Neural-network predictions:

ML-r2SCAN run on NbRuNiPd (space group #47) finished: Debye temperature T_D = 457 K
ML-r²SCAN+rVV10 shifted to the HSE06 gap run on C6H6FN3 (space group #8) finished: lowest photon energy with direct absorption coefficient α_dir ≥ 10 μm⁻¹ = 4.81 eV
ML-r2SCAN run on Sr2MgPt2Al (space group #72) finished: product of resistivity and electron mean free path along the least favourable axis = 51 ×10⁻¹⁶ Ω m²
ML-r2SCAN run on AgIn6Sn2 (space group #12) finished: Im(ε) at 633 nm = 23.3
ML-r2SCAN run on Ba2Ti6GaSi (space group #166) finished: elastic constant C13 = 34 GPa
ML-r2SCAN run on Si3CN2 (space group #164) finished: elastic constant C13 = 60 GPa
ML-r2SCAN run on NaZrO2N3 (space group #14) finished: vib. free energy (298 K) = 52 meV/atom
ML-r2SCAN run on Sc3Zn2Si2 (space group C2/m) finished: Im(ε) at 633 nm = 17.1